{"formula": "amorphous Si40Se60", "xc": "an ML model of a learned potential", "mass per unit volume [g/cc]": 3.04}
{"formula": "glassy (Al2O3)0.449(SiO2)0.425(Y2O3)0.126", "xc": "an ML model of a learned potential", "mass per unit volume [g/cc]": 3.12}
{"formula": "glassy Ga12Te21Se67 (at.%)", "xc": "an ML model of a learned potential", "mass per unit volume [g/cc]": 4.68}
{"formula": "glassy Ga35Si10As14Se41 (at.%)", "xc": "an ML model of a learned potential", "mass per unit volume [g/cc]": 4.37}